Estimated by a model fitted to DFT

When orthorhombic BiTi8O7(010)/orthorhombic BaZnF4(110) is calculated with estimated r2SCAN+rVV10 (remark: this method failed a lab check: work of separation), the work of separation is 0.92 J m-2.
When tetragonal FeNi(001)/orthorhombic Ta3I7(001) is calculated with estimated r2SCAN+rVV10 (remark: this method failed a lab check: work of separation), the work of separation is 0.39 J m-2.
We ran estimated r2SCAN+rVV10 on cubic Cu(100)/orthorhombic Pd7Se4(110) and found that its work of separation is 2.6 J m-2.
When hexagonal Mo2GaC(0001)/orthorhombic AlGaN2(010) [wurtzite (10-10)] is calculated with estimated r2SCAN+rVV10 (remark: this method failed a lab check: work of separation), the work of separation is 3.82 J m-2.
When cubic FeNi3(100)/cubic V(110) is calculated with estimated r2SCAN+rVV10, the work of separation is 6.42 J m-2.
When orthorhombic SrSn(010)/orthorhombic ZrSi2(001) is calculated with estimated r2SCAN+rVV10, the work of separation is 1.01 J m-2.
We ran estimated r2SCAN+rVV10 on rhombohedral Ni3S2(10-11)/rhombohedral CuAlO2(01-12) (remark: this method failed a lab check: work of separation) and found that its work of separation is 0.85 J m-2.
When hexagonal Sc5Ge3(10-10)/tetragonal AlGaAs2(112) [zincblende (110)] is calculated with estimated r2SCAN+rVV10 (remark: this method failed a lab check: work of separation), the work of separation is 2.18 J m-2.
When cubic MgAg(110)/tetragonal HgCdTe2(112) [zincblende (110)] is calculated with estimated r2SCAN+rVV10 (remark: this method failed a lab check: work of separation), the work of separation is 1.08 J m-2.
When cubic NbRh3(110)/rhombohedral AgInO2(01-12) is calculated with estimated r2SCAN+rVV10 (remark: this method failed a lab check: work of separation), the work of separation is 2.49 J m-2.
We ran estimated r2SCAN+rVV10 on Pnnm InS(010) on Cmce P(010) and found that its work of separation is 0.25 J m-2.
We ran estimated r2SCAN+rVV10 on cubic ScAl3(100)/tetragonal Sn(110) and found that its work of separation is 1.69 J m-2.
When Fm-3m Al(110) on Pnma SrY2O4(001) is calculated with estimated r2SCAN+rVV10 (remark: this method failed a lab check: work of separation), the work of separation is 1.4 J m-2.
When Pbcn Mo2C(111) on P6/mmm YSi2(10-11) is calculated with estimated r2SCAN+rVV10, the work of separation is 2.88 J m-2.
We ran estimated r2SCAN+rVV10 on orthorhombic CuSe2(010)/tetragonal Ni2B(110) and found that its work of separation is 2.43 J m-2.
When rhombohedral CaGa2As2(10-14)/orthorhombic BaI2(100) is calculated with estimated r2SCAN+rVV10, the work of separation is 0.35 J m-2.
When monoclinic Sr2Ru3O10(100)/cubic Al(100) is calculated with estimated r2SCAN+rVV10, the work of separation is 3 J m-2.
When the La(001)/zircon-type YPO4(100) interface is calculated with estimated r2SCAN+rVV10 (remark: this method failed a lab check: a work of adhesion's change between two substrates), the work of separation is 1.13 J m-2.
We ran estimated r2SCAN+rVV10 on Fd-3m LaRu2(100) on Fm-3m BaO(100) (remark: this method failed a lab check: work of separation) and found that its work of separation is 1.76 J m-2.
We ran estimated r2SCAN+rVV10 on P-6m2 WC(10-10) on Pm-3m Fe4N(111) and found that its work of separation is 5.45 J m-2.
When cubic AuZn(111)/orthorhombic Cr3C(010) is calculated with estimated r2SCAN+rVV10, the work of separation is 3.75 J m-2.
We ran estimated r2SCAN+rVV10 on Fm-3m Ag(111) on P63/mmc Tc(0001) and found that its work of separation is 3.09 J m-2.
When P63/mmc LaSeF(10-10) on P63/mmc SrAgP(10-10) is calculated with estimated r2SCAN+rVV10, the work of separation is 1.18 J m-2.
We ran estimated r2SCAN+rVV10 on P4/mbm Nb3B2(100) on Cmcm CaTi2O4(010) and found that its work of separation is 3.16 J m-2.